Approximate values from a learned model for possibly hypothetical materials (not first-principles results):

According to ML-r²SCAN+rVV10 with HSE06 band edges, monolayer PdSe2 on Y(10-10) (remark: this method failed a lab check) has an electron barrier of 1.2 eV. At the ML-r²SCAN with HSE06 band edges level, diamond(111) with a V3Pt overlayer (remark: this method failed a lab check) shows an electron barrier of 3.8 eV. According to ML-r2SCAN, the (100) surface of MnIrSb6 (C2/m) has an adsorption energy of CO by r2SCAN of -1.3 eV. According to ML-r²SCAN with HSE06 band edges, N on the O site (N_O) in F1 Na5 Nd4 O16 Si4 (#82) (defect formation energy minimized over growth conditions) (remark: further charges may be stable) has a formation energy with Fermi level in mid gap of 1.6 eV. According to ML-r²SCAN with HSE06 band edges, C on As's site in B4As (R-3m) (in the growth that favours it most) (remark: further charges may be stable) has a formation energy with Fermi level in mid gap of 1.5 eV. According to ML-r²SCAN and r²SCAN+rVV10, the mercury magnesium telluride HgMg2Te3 (#9) has a static dielectric constant of 10. At the ML-r2SCAN level, intermetallic Ni5ZnAl2 (#55) shows a bulk modulus of 188 GPa. At the ML-r²SCAN+rVV10 level, the rock-salt ThP(100)/rhombohedral BaTiO3(11-20) interface (remark: this method failed a lab check) shows a work of separation of 1.6 J/m². According to ML-HSE06, Al1 Be1 N1 O3 Si1 (#176) has an estimated band gap of 6.1 eV. According to ML-RPBE, a (0 0 1) slab of Cu1 P1 S3 (#12) has an adsorption energy of OH by RPBE of 1.5 eV. According to ML-HSE06 + SOC, In0.125Ga0.875As0.625Sb0.375/In0.5625Al0.3125Ga0.125As on ZnTe(110) (remark: this method failed a lab check) has a hole barrier from the first layer into the second of 0.5 eV. At the ML-HSE06 level, the holmium beryllium sulfide Ho6BeS5 (#12) (remark: 4f levels left out) shows an estimated band gap of 0.0 eV. According to ML-r2SCAN, a (0 0 1) slab of tin niobium oxide SnNb2O5 (#2) has a work function of 4.1 eV. At the ML-r2SCAN level, intermetallic Mg6Zn4PdRh (#146) shows a shear modulus of 34 GPa. At the ML-r²SCAN+rVV10 with HSE06 band edges level, Fddd TiSi2(010) on I-42d MgGeP2(101), fit 2 (remark: this method failed a lab check) shows an electron barrier of 1.0 eV. At the ML-r2SCAN level, the nickel oxide Ni5O (#15) shows a plasma frequency of 2.9 eV. According to ML-r²SCAN+rVV10 with HSE06 band edges, N on S's site in NbS3 (P-1) (remark: further charges may be stable) has a transition level above valence band (0/-1) of 0.9 eV. According to ML-r²SCAN+rVV10, F-43m BAs(111)B on P63mc BeO(10-10) (remark: this method failed a lab check) has a work of separation of 0.8 J/m². At the ML-r2SCAN level, ordered Mg0.8Cd0.2Te (#119) shows a shear modulus of 14 GPa. At the ML-r²SCAN+rVV10 level, Rb3Pb2PaS6 (C2/m) shows a formation energy of -1.4 eV/atom. According to ML-r2SCAN, intermetallic Co3Zn2Pd4 (#12) has a plasma frequency of 5.2 eV. At the ML-PBEsol level, VCd6Ag7Pt8 (Pmm2) shows a resistivity at 300 K of 14 μΩ cm. At the ML-r2SCAN level, the (110) surface of Y7PrO12 (C2/c) (from the bulk band edges) (remark: 4f levels left out) shows an ionization potential of 5.2 eV. According to ML-r2SCAN, the tungsten rhenium silicide W5ReSi12 (#67) has a shear modulus of 195 GPa. According to ML-r²SCAN with hybrid band edges, an a-Hf0.6Ga0.4O1.8 gate dielectric on Si (remark: a learned potential made the glass; this method failed a lab check) has an electron barrier of 1.0 eV. At the ML-r²SCAN+rVV10 level, the PdTe2–1L-PtS2 interface shows a unrelaxed work of separation of 0.3 J/m². At the ML-r2SCAN level, a (0 1 3) slab of iron calcium germanide Fe2CaGe2 (#51) shows a surface energy of 1.1 J/m2. According to an ML model of a learned potential, amorphous Se-S (19 at.% S, balance Se) has a density of 3.7 g/cm³. According to ML-r2SCAN, Zr-B-Al glass (30 at.% B and 15 at.% Al, balance Zr) (remark: a learned potential made the glass) has a formation energy of -0.3 eV/atom. According to ML-r2SCAN, ordered Rb0.25K0.75Li3SiO4 (#8) has a shear modulus of 41 GPa. According to ML-r2SCAN, TaMoN on ZnSe(110) has an interface energy of 0.2 J/m². At the ML-r2SCAN level, IrGe on ZnO(000-1) shows an interface energy of 1.3 J/m².